* Dy₂GaInO₆ (P2₁/c, no. 14), (112̄) facet: ML-DFT-r2SCAN (remark: 4f levels left out) ionization potential 6.37 eV
* Bi3SbO7 (C2221), (110) surface: ML-DFT-r2SCAN ionization potential 5.26 eV
* cubic double perovskite Ba₂ZnWO₆, (331) facet: ML-DFT-r2SCAN ionization potential 5.30 eV
* ScIn₄N₅ (I4/m, no. 87), (101) facet: ML-DFT-r2SCAN ionization potential 4.79 eV
* BaMo₃O₁₀ (P2₁/c, no. 14), (100) facet: ML-DFT-r2SCAN ionization potential 7.61 eV
* Rb2Mg3U3Zn3O16 (P63mc), (21-30) surface: ML-DFT-r2SCAN ionization potential 5.27 eV
* K₅BiO₅ (C2/m, no. 12), (010) facet: ML-DFT-r2SCAN ionization potential 3.16 eV
* Tl₂BeSnTe₄ (I4̄2m, no. 121), (110) facet: ML-DFT-r2SCAN ionization potential 4.58 eV
* Tl₃Cu₃Ta₂S₈ (C2, no. 5), (203̄) facet: ML-DFT-r2SCAN ionization potential 5.22 eV
* Sc₂HfS₅ (Cmcm, no. 63), (023) facet: ML-DFT-r2SCAN ionization potential 6.35 eV
* Sr₂CaSe₃ (P3̄m1, no. 164), (101̄2) facet: ML-DFT-r2SCAN ionization potential 4.76 eV
* RbBiS₂ (Fd3̄m, no. 227), (100) facet: ML-r2SCAN+rVV10 ionization potential 4.54 eV
* GeSiS₄ (P2₁/c, no. 14), (100) facet: ML-r2SCAN+rVV10 ionization potential 6.72 eV
* KCdBSe₃ (Cc, no. 9), (001) facet: ML-r2SCAN+rVV10 ionization potential 4.75 eV
* Hf₂WO₆ (P3̄1m, no. 162), (111̄) facet: ML-r2SCAN+U+rVV10 ionization potential 5.10 eV
* CsNaZn3O4 (Cm), (010) surface: ML-DFT-r2SCAN ionization potential 4.23 eV
* LiRa₂ReO₆ (Fm3̄m, no. 225), (111) facet: ML-DFT-r2SCAN ionization potential 4.50 eV
* Rb₂NaTaO₄ (C222₁, no. 20), (110) facet: ML-DFT-r2SCAN ionization potential 4.62 eV
* Ag3PO4 (P21/m), (100) surface: ML-DFT-r2SCAN ionization potential 5.80 eV
* Ag2MgTeBr2 (Cmc21), (310) surface: ML-DFT-r2SCAN ionization potential 5.92 eV
* Na₃WN₃ (Cmcm, no. 63), (100) facet: ML-DFT-r2SCAN ionization potential 2.61 eV
* K₄Nb₂S₁₁ (C2, no. 5), (001) facet: ML-DFT-r2SCAN ionization potential 4.62 eV
* Gd₂TiMoO₈ (I4̄, no. 82), (102) facet: ML-DFT-r2SCAN ionization potential 6.70 eV
* RaBa(O2)2 (C2/m), (20-1) surface: ML-DFT-r2SCAN ionization potential 4.20 eV
* NbON (Ima2, no. 46), (110) facet: ML-DFT-r2SCAN ionization potential 6.48 eV
* K₂Zr₇N₁₀ (P2₁/m, no. 11), (102̄) facet: ML-DFT-r2SCAN ionization potential 3.60 eV
* BiGa₃O₆ (Ia3̄, no. 206), (111) facet: ML-DFT-r2SCAN ionization potential 5.85 eV
* TlLiSe (Cm, no. 8), (311̄) facet: ML-DFT-r2SCAN ionization potential 4.67 eV
* H₂Al₄NbPN₈ (Pmmm, no. 47), (112) facet: ML-DFT-r2SCAN ionization potential 4.60 eV
* MgAl₂O₄ (Cm, no. 8), (010) facet: ML-DFT-r2SCAN ionization potential 6.12 eV
* ReAl₂Si (P4₂/mnm, no. 136), (100) facet: ML-DFT-r2SCAN ionization potential 4.57 eV
* Al₁₅Sn₈SbO₃₂ (P1, no. 1), (011̄) facet: ML-r2SCAN+U ionization potential 5.73 eV